Estimates, from a fitted model

# ML-estimated thermal conductivity [W/mK]; ML-estimated Debye temperature [K]; ML-estimated atomic volume [Å³]
P63/mmc ZnAgSb | 18.7 186 21
B0.9In0.1As | 132 554 14.9
TbOSbS2 | 1.94 252 20
Cs3Bi2F6Cl3 | 0.427 162 25
EuVSe3 | 1.03 215 23
Al3Ag3Te6Pd2Se4 | 2.24 172 26
Bi2Tl2Se | 3.03 102 31
Ge0.42Si0.58 | 63 484 21
Cd2Si | 7.4 273 22
Li2Ge | 15.2 412 15.5
Sr(OH)Br | 2.24 220 19.3
H6Ge2Se | 3.99 196 15.3
CdSnSb1.7O0.3 | 1.05 178 29
AlOF | 25.0 828 9.6
K2PH2ClF12 | 0.81 213 14.0
MnAuSe3 | 1.40 185 23
La0.01Sr1.99Nb2O7 | 1.35 426 13.7
SrCdI4 | 0.459 126 39
Sr(HO)2 | 8.1 337 12.0
Ca2.89Fe0.11Al2Si3O12H0.28 | 5.8 805 10.4
Y3In5O12 | 7.3 458 13.4
Cd0.15Mn0.85Te | 1.73 169 28
PTm | 9.8 345 22
RbGe2AlO6 | 2.97 452 14.0